| Compound | Space group | Case | Functional | Remark | Result |
|---|---|---|---|---|---|
| HfZr2NbZn8 | R3m | - | ML-DFT (r2SCAN) | - | reflectance at a wavelength of 450 nm 46.9 % |
| Ca5AgCl12 | C2/m | - | ML-r2SCAN+rVV10 shifted to the HSE06 gap | - | long-wavelength birefringence 0.150 |
| Al10CO13 | Pna21 | O-site vacancy, in the growth that favours it most | ML-r2SCAN with HSE06 band edges | further charges may be stable | defect formation energy of the -1 charge state for E_F at the valence band edge 7.15 eV |
| GeH3Cl | Imma | - | ML-r2SCAN+rVV10 shifted to the HSE06 gap | - | double refraction for 589 nm light 0.083 |
| SrMn(SO4)2 | P-3m1 | - | ML-r2SCAN+U | - | electron effective mass in the ab plane 0.64 m₀ |
| GdAgSn | P63mc | - | ML-DFT (r2SCAN) | - | atomic volume 24.3 Å^3/atom |
| SrIr6Mg6 | C2/m | - | ML-DFT (r2SCAN) | - | bare Drude plasma energy 2.79 eV |
| Ba2ZnO3 | C2/c | Ba-site La, in the growth that favours it most | ML-r2SCAN with HSE06 band edges | further charges may be stable | defect formation energy of the +1 charge state for E_F at the valence band edge -2.54 eV |